Surrogate-model predictions

bulk 2H-MoS2, indium atom occupying a molybdenum site next to substitutional oxygen on the sulfur sublattice; ML-predicted HSE06 (remark: shallow levels aren't counted); thermodynamic charge transition level (-1/-2) from the valence band: 0.53 eV